{"compound": "trigonal SiSeS", "space_group": "P3₂21", "system": "(011̄2) face", "method": "ML-DFT-r2SCAN", "surface energy [J/m²]": 0.23}
{"compound": "cubic Ni₃In₃Ge₄", "space_group": "Im3̄m", "system": "(321) face", "method": "ML-DFT-r2SCAN", "surface energy [J/m²]": 0.69}